| Compound | Space group | Functional | Result |
|---|---|---|---|
| Tl2SrCdCl6 | R-3 | ML-HSE06 | electronic permittivity 3.29 |
| monoclinic K2TeBr6 (potassium hexabromotellurate(IV)) | P21/c | ML-HSE06 | electronic permittivity 3.86 |
| InGe4BN8 | P-1 | ML-HSE06 | electronic permittivity 4.97 |
| cubic La2O3 (lanthanum(III) oxide) | Ia-3 | ML-HSE06 | electronic permittivity 3.74 |
| Cs3RbOs2Cl10O | Pbca | ML-HSE06 | electronic permittivity 3.31 |
| monoclinic Na1 Nd2 O6 Ru1 | P21/c | ML-HSE06 | electronic permittivity 4.67 |
| cubic Mg1 O4 Y2 | Fd-3m | ML-r2SCAN | electronic permittivity by r2SCAN 3.49 |
| Ba5(AsO4)3F | P63/m | ML-HSE06 | electronic permittivity 2.87 |
| cubic Be3 Cl1 Li4 O12 V3 | P-43n | ML-r2SCAN | electronic permittivity 3.02 |
| CsBaZnLaMg8Ga8N16 | I-4 | ML-r2SCAN | electronic permittivity by r2SCAN 5.60 |
| orthorhombic Mg3 O4 Sr1 | Cmmm | ML-r2SCAN and HSE06 | electronic permittivity 3.18 |
| orthorhombic Ba5 Bi2 O2 | Pnma | ML-r2SCAN | electronic permittivity 7.72 |